Estimates for ideal, clean interfaces

sodium(110) on a MoSi-terminated trimolybdenum silicide (001) substrate / ML-estimated r2SCAN+rVV10 (remark: this method has passed no lab check, and failed one on pairs that react) / work of separation 1.5 J/m²